Estimates, from a fitted model

Table. ML-estimated volume per atom [Å³].
Bi$_{12}$Rb$_{2}$Se$_{19}$ is 29.6
Br$_{3}$Cl$_{4}$H$_{9}$O$_{4}$W$_{3}$ is 16.66
Zn3BAsO7 is 11.25
PdP4O12 is 13.38
Gd$_{2}$NdSe is 28.7
O5H6Cl2HgI2N2 is 15.22
Ga$_{3}$Na$_{8}$CsP$_{6}$ is 23.7
AuH$_{4}$C$_{5}$ONCl is 12.57
SnTe$_{3}$Cl$_{8}$ is 30.6
Na$_{1.8}$K$_{0.2}$GaAs$_{2}$ is 24.4
HfRe$_{0.4}$Ir$_{1.6}$ (P6$_{3}$/mmc) is 16.38
Zn$_{2}$AgNaP$_{2}$ is 18.77
NbH$_{4}$C$_{2}$Cl$_{4}$O$_{2}$ is 16.03
Cr$_{6}$HoAs$_{6}$ is 16.13
GeMn$_{2}$Sb$_{2}$ is 21.4
LaNi5Mn3 is 14.71